ML-r²SCAN gives the (001) face of LaSc2Cu (space group P4/mmm) a work function Φ of 2.84 eV.